At the ML-r2SCAN level, Ni2Al22Y5La3Ge3 [Cmcm, no. 63] shows an optical absorption per unit volume of a small spherical particle in water between 400 and 700 nm of 11.9 μm²/μm³.
At the ML-r²SCAN+rVV10 level, Cu2LiBr4 [P3m1, no. 156] shows an optical absorption per unit volume of a small spherical particle in water between 400 and 700 nm of 2.56 μm²/μm³.
At the ML-r2SCAN level, TiSn3 [Imm2, no. 44] shows an optical absorption per unit volume of a small spherical particle in water between 400 and 700 nm of 10.0 μm²/μm³.
At the ML-r2SCAN level, Ni5GaB2 [P2/c] shows an optical absorption per unit volume of a small spherical particle in water between 400 and 700 nm of 18.9 μm²/μm³.
At the ML-r2SCAN level, IrPt3La2Ge4 [P-4m2, no. 115] shows an optical absorption per unit volume of a small spherical particle in water between 400 and 700 nm of 18.5 μm²/μm³.
At the ML-r2SCAN level, CuIn2Ca3Ge2B [P-62m, no. 189] shows an optical absorption per unit volume of a small spherical particle in water between 400 and 700 nm of 14.6 μm²/μm³.
At the ML-r2SCAN level, AlIr2InCa2 [Ibam, no. 72] shows an optical absorption per unit volume of a small spherical particle in water between 400 and 700 nm of 18.7 μm²/μm³.
According to ML-r2SCAN, V7Ti3Sc16Mg7B17 [Cmmm, no. 65] has an optical absorption per unit volume of a small spherical particle in water between 400 and 700 nm of 17.8 μm²/μm³.
According to ML-r2SCAN, PdIn3Sc11Mg13Ca [P1, no. 1] has an optical absorption per unit volume of a small spherical particle in water between 400 and 700 nm of 22.0 μm²/μm³.
At the ML-r2SCAN level, Nb2Cu3Sb4 [P63/mmc] shows an optical absorption per unit volume of a small spherical particle in water between 400 and 700 nm of 10.6 μm²/μm³.
According to ML-r2SCAN, IrBaSi2 [Cmcm, no. 63] has an optical absorption per unit volume of a small spherical particle in water between 400 and 700 nm of 20.4 μm²/μm³.
According to ML-r²SCAN+rVV10, Y8PtTe4S3 [R-3m] has an optical absorption per unit volume of a small spherical particle in water between 400 and 700 nm of 19.6 μm²/μm³.
According to ML-r2SCAN, Y6MnO2N3 [C2/m] has an optical absorption per unit volume of a small spherical particle in water between 400 and 700 nm of 25.4 μm²/μm³.
At the ML-r2SCAN level, Pd2ScS4O [Fm-3m, no. 225] shows an optical absorption per unit volume of a small spherical particle in water between 400 and 700 nm of 13.6 μm²/μm³.
At the ML-r2SCAN level, HfAlPtAu [P4mm] shows an optical absorption per unit volume of a small spherical particle in water between 400 and 700 nm of 19.7 μm²/μm³.
According to ML-r2SCAN, PbCuPt3 [C2/c, no. 15] has an optical absorption per unit volume of a small spherical particle in water between 400 and 700 nm of 15.5 μm²/μm³.
At the ML-r2SCAN level, Hf9Mn15FeB6Pt4 [Amm2] shows an optical absorption per unit volume of a small spherical particle in water between 400 and 700 nm of 12.7 μm²/μm³.
According to ML-r2SCAN, Zr6SbN [R-3, no. 148] has an optical absorption per unit volume of a small spherical particle in water between 400 and 700 nm of 14.2 μm²/μm³.
At the ML-r2SCAN level, CuAgNi [I4mm, no. 107] shows an optical absorption per unit volume of a small spherical particle in water between 400 and 700 nm of 20.2 μm²/μm³.
According to ML-r2SCAN, Pd6BaSiAs3 [P-6m2, no. 187] has an optical absorption per unit volume of a small spherical particle in water between 400 and 700 nm of 21.6 μm²/μm³.
According to ML-r2SCAN, BePd6La2 [Immm, no. 71] has an optical absorption per unit volume of a small spherical particle in water between 400 and 700 nm of 14.0 μm²/μm³.
According to ML-r2SCAN, PdSn2 [Fd-3m, no. 227] has an optical absorption per unit volume of a small spherical particle in water between 400 and 700 nm of 13.3 μm²/μm³.
At the ML-r2SCAN level, Co2Ca [P63/mmc, no. 194] shows an optical absorption per unit volume of a small spherical particle in water between 400 and 700 nm of 19.1 μm²/μm³.
At the ML-r2SCAN level, HfLi6Ga4 [P-6m2] shows an optical absorption per unit volume of a small spherical particle in water between 400 and 700 nm of 16.1 μm²/μm³.
According to ML-r2SCAN, Sc8Ru2Co [Imm2] has an optical absorption per unit volume of a small spherical particle in water between 400 and 700 nm of 12.3 μm²/μm³.
According to ML-r2SCAN, Pd3CaSi2 [P63/mmc, no. 194] has an optical absorption per unit volume of a small spherical particle in water between 400 and 700 nm of 30.5 μm²/μm³.
At the ML-r2SCAN level, Pd5ScCa4 [P4/mmm, no. 123] shows an optical absorption per unit volume of a small spherical particle in water between 400 and 700 nm of 38.6 μm²/μm³.
At the ML-r2SCAN level, InRhU [P-62m, no. 189] shows an optical absorption per unit volume of a small spherical particle in water between 400 and 700 nm of 13.6 μm²/μm³.
At the ML-r2SCAN level, Mn4Au3Sr2Sb [P-4m2, no. 115] shows an optical absorption per unit volume of a small spherical particle in water between 400 and 700 nm of 21.1 μm²/μm³.
According to ML-r2SCAN, NbCoSc2 [Fm-3m, no. 225] has an optical absorption per unit volume of a small spherical particle in water between 400 and 700 nm of 14.0 μm²/μm³.
At the ML-r2SCAN level, PbSn6GaPu3La3 [Cmmm, no. 65] shows an optical absorption per unit volume of a small spherical particle in water between 400 and 700 nm of 15.4 μm²/μm³.
At the ML-r2SCAN level, Sn8AlY6Te6Se [P2/m, no. 10] shows an optical absorption per unit volume of a small spherical particle in water between 400 and 700 nm of 13.6 μm²/μm³.